Properties predicted by machine learning for real and hypothetical materials (not first-principles results).

monoclinic ZnCuAs$_{4}$O$_{12}$ (space group C2/c, No. 15) by ML-DFT-r2SCAN => predicted rate of change of the minimum vertical gap with the natural logarithm of volume 0.74 eV
tetragonal LaCaS$_{4}$ (space group I$\bar{4}$m2, No. 119) by ML-DFT-r2SCAN => width of the energy range where the principal components of Re ε differ in sign 1.262 eV
Yb2SnGe2 (space group P4/mbm) by ML-DFT-r2SCAN => predicted band gap with SOC 0.00 eV
Na5Mn3Ti4O12 (space group C2/m) by ML-r2SCANh, of the electrons alone, at long wavelengths => real part of the refractive index 2.17
tetragonal Al$_{15}$MnMg$_{4}$ (space group P4/mmm, No. 123) by ML-DFT-r2SCAN => volume per atom 16.7 Å³ per atom
Hf2RhPb (space group P21/m) by ML-DFT-r2SCAN => v$_{F}$,rms 3.91 ×10⁵ m/s
trigonal SbBSeO$_{6}$ (space group P$\bar{3}$1c, No. 163) by ML-DFT-r2SCAN => gravimetric heat capacity at constant volume (298 K) 0.497 kJ/(kg K)
tetragonal ZnMg$_{4}$Nb (space group P4/mmm, No. 123) by ML-DFT-r2SCAN => R(450 nm) 66.5 %
Fm$\bar{3}$m TbAs(100) contact to P6$_{3}$mc InN(10$\bar{1}$0) by ML-r2SCAN+rVV10 with HSE06 band edges (remark: this method failed a lab check; 4f levels left out) => p-SBH 1.37 eV
monoclinic Rb$_{2}$PO$_{3}$ (space group C2/m, No. 12) by ML-r2SCAN shifted to the HSE06 gap => real refractive index (589 nm) 1.60
monoclinic Sn$_{6}$As$_{5}$Te (space group C2/m, No. 12) by ML-DFT-r2SCAN => average imaginary part of the interband relative permittivity (800–2500 nm) 18.0
K2UO2Po2 (space group C2/m) by ML-DFT-HSE06 => predicted minimum direct band gap 1.56 eV